# Output of a DFT surrogate for materials that may not exist (not calculations)

formula  space group  functional  figure of merit ρλ along the optimal transport axis [×10⁻¹⁶ Ω m²]
PdNb2Zn  P4/mmm  ML-r2SCAN  7.2
InPt₇Ge₂  I4/mmm  ML-r2SCAN  15.4
Sr3Ca3LaPd18Au6  Amm2  ML-r2SCAN  21.2
Pd₉V₂Sb  P4/mmm  ML-r2SCAN  16.7